Predictions of a model fitted to DFT for possibly hypothetical materials (not simulated directly):

| Formula | Space group | Theory | Remark | Estimated band gap [eV] |
|---|---|---|---|---|
| Rb2Se3 | Pnma, No. 62 | ML-HSEsol | - | 1.9 |
| In2Cu4Si3Pd3 | Cmcm, No. 63 | ML-HSE06 hybrid DFT | - | 0.0 |
| Li2InBr5 | I4mm, No. 107 | ML-HSE06 hybrid DFT | - | 3.5 |
| Sr3Sn2Se5 | P21212 | ML-HSE06 hybrid DFT | - | 1.2 |
| Cr3Te2 | P21/m | ML-HSE06 hybrid DFT | - | 0.0 |
| Mg3AsN | Imma | ML-HSE06 hybrid DFT | - | 2.2 |
| Cs2PtBr6 (cesium hexabromoplatinate(IV)) | P-31m, No. 162 | ML-HSE06 hybrid DFT | - | 2.7 |
| Ti16Tl5Bi2C10 | P-3m1, No. 164 | ML-HSE06 hybrid DFT | - | 0.0 |
| Ba2Ce2PN3 | I-42m, No. 121 | ML-HSE06 hybrid DFT | - | 1.5 |
| LaMnNiGe2 | I-4m2, No. 119 | ML-HSE06 hybrid DFT | - | 0.0 |
| Cd4ZnTe2Se3 | R3m | ML-G0W0 with spin-orbit coupling | - | 1.1 |
| Ba2Pt4AgIn3 | P-4m2, No. 115 | ML-HSE06 hybrid DFT | - | 0.0 |
| HgIn4As4Te | P-62c | ML-HSE06 hybrid DFT | - | 0.1 |
| HfV3Se6 | P-1, No. 2 | ML-HSE06 hybrid DFT | - | 0.6 |
| NbTe14Pt14Se11 | P4_2/mnm, No. 136 | ML-HSE06 hybrid DFT | - | 0.0 |
| LaBr2F | C2/m, No. 12 | ML-HSE06 hybrid DFT | - | 5.2 |
| Hf5O2N5 | C2/m | ML-HSE06 hybrid DFT | - | 0.0 |
| K2NaUI3Br3 | P2/m, No. 10 | ML-HSE06 hybrid DFT | - | 2.8 |
| BaBe(PO4)F | Cc, No. 9 | ML-HSE06 hybrid DFT | - | 8.1 |
| Na2YEr6Mg3NpTe16 | P1, No. 1 | ML-HSE06 hybrid DFT | 4f levels left out | 1.6 |
| Ru11H14N2O5 | P21 | ML-HSE06 hybrid DFT | - | 0.2 |
| Sr2ZnI6 | P-1 | ML-GW (G0W0 from HSE06) | - | 5.3 |
| KAgBe2F6 | C2/c, No. 15 | ML-HSE06 hybrid DFT | - | 5.3 |
| Mg9Zn3Si3Se13 | P-1, No. 2 | ML-GW (G0W0 from r2SCAN) | - | 1.9 |